# Properties predicted by machine learning (not simulated directly)

β-(AlxGa1−x)2O3 (x = 0.25)/β-(AlxIn1−x)2O3 (x = 0.75) interface on a (−201) β-AlIn0.25Ga0.75O3 substrate; an ML model of a dielectric-dependent hybrid + SOC (remark: this method failed a lab check); electron barrier from β-Al0.5Ga1.5O3 into β-Al1.5In0.5O3: 0.7 eV
SrGa2As2 (P2/m), point defect Zn_As; ML-r2SCAN with HSE06 band edges (remark: further charges may be stable); trap level Et − Ev (0/-1): 0.1 eV
RaIn2Se2S3 (Pc); ML-r2SCAN+rVV10 (remark: without LO-TO splitting); highest Γ-point phonon frequency: 367 cm-1
SrMgSn2O6 (P-1); ML-r2SCAN; static relative permittivity: 10
NbSn6As4Se4 (R3m); ML-r2SCAN+rVV10; bulk elastic modulus: 39 GPa
W2Cr2GaC3 (P63/mmc); ML-PBEsol; bulk elastic modulus: 266 GPa
AlxGa1−xSb (x = 0.6875)/InxAl1−xAs (x = 0.6875) interface on a (110) GaSb substrate; ML-HSE06 + SOC (remark: this method failed a lab check); electron barrier from Al0.6875Ga0.3125Sb into In0.6875Al0.3125As: -1.1 eV
BaHgSe2 (Pmc21), point defect Gd_Hg; ML-r2SCAN+rVV10 with HSE06 band edges (remark: further charges may be stable; 4f levels left out); trap level Et − Ev (+1/0): 1.5 eV
SrRh4Ga3 (R-3m); ML-r2SCAN; plasma frequency ωp: 3.9 eV
spinel magnesium scandium sulfide, point defect F_S; ML-r2SCAN with HSE06 band edges (remark: further charges may be stable); trap level Et − Ev (+1/0): 2.6 eV
YTe on c-BN(110); ML-r2SCAN; γ_int: 2.8 J/m^2
Ba2LaInTe5 (Cmc21), La–Ba antisite pair, charge: 0; ML-r2SCAN+rVV10; formation energy of a close antisite pair: 0.3 eV
H3In (Fm-3m), (111) surface plane; ML-r2SCAN; surface energy per unit area: 0.1 J/m^2
amorphous Ge13Si33Se54; ML-r2SCAN+D3 (remark: a learned potential made the glass); predicted band gap Eg excluding band-tail states: 2.0 eV
GaAl2P3 (Cc), C on P's site, in the growth that favours it most; ML-r2SCAN with HSE06 band edges (remark: further charges may be stable); formation energy with the Fermi level at midgap: 1.2 eV
amorphous P0.7Zn0.17Al0.13O0.826N0.859; ML-r2SCAN+rVV10 (remark: a learned potential made the glass); mass density: 3.2 g/cm^3
ZrSiS/ML PtSe2 contact; ML-r2SCAN+rVV10; unrelaxed work of separation W_sep: 0.3 J/m^2
Sr2AcVS6 (Fm-3m); ML-HSE06; predicted energy gap: 0.4 eV
amorphous Ta44Te39Se17; ML-r2SCAN+rVV10 (remark: a learned potential made the glass); elastic modulus: 49 GPa
film of MgAg on GaN(000-1); ML-r2SCAN; γ_int: 1.2 J/m^2
Sc6SiSe4 (Cmcm), neutral point defect V_Se, selenium chemical potential at its upper limit; ML-r2SCAN; defect formation energy: 4.1 eV
CoFe4O5 (P-1); ML-r2SCAN+U; predicted energy gap: 1.5 eV
Ru2Bi3 (Pbcn); ML-r2SCAN (remark: without LO-TO splitting); highest Γ-point phonon frequency: 222 cm-1
PrSnBrO3 (Cc); ML-r2SCAN and r2SCAN+rVV10; static relative permittivity: 14